| crystal | symmetry | functional | ε_∞ |
|---|---|---|---|
| NaFeS2 | I-42d, #122 | ML-HSE06+D3 | 5.10 |